Surrogate-model predictions

When diffusion of silicon-site arsenic via silicon vacancies in 4H-SiC (q=-1) is calculated with ML-r2SCAN, the migration barrier is 3.92 eV.

We ran ML-predicted HSE06 on a hafnium-site vacancy paired with a vanadium interstitial in ferroelectric orthorhombic HfO2 (remark: shallow levels aren't counted) and found that its (+2/+3) defect level above the top of the valence band is 0.78 eV.

When a chromium–iron defect pair (Cr_i–Fe_i) in c-Si is calculated with ML-HSE06 (remark: shallow levels aren't counted), the (0/+1) defect level above the top of the valence band is 1.03 eV.

When zinc incorporated on the gallium sublattice paired with a vanadium interstitial in monoclinic Ga2O3 is calculated with estimated HSE06, the pair binding energy (Fermi level at the host's own trapped hole's level, > 0 is attractive) is 0.59 eV.